Estimated by a model fitted to DFT

Within ML-predicted r2SCAN+rVV10, the SrTl(111) [Pm-3m]/ScAl3(111) [Pm-3m] interface is found to have a work of separation of 1.76 J/m2.